Values estimated by a neural network (not first-principles results).

Crystal  Symmetry  System  Theory  Remark  Result
a-Zr0.6Ga0.4O1.8/SiGe3 gate stack  -  -  ML-r²SCAN with hybrid band edges  a learned potential made the glass; this method failed a lab check  electron tunneling barrier 1.63 eV
MoSeS  R3m  P_Se center, in the growth that favours it most  ML-r²SCAN+rVV10 with HSE06 band edges  further charges may be stable  defect formation energy E^f for a mid-gap Fermi level 0.41 eV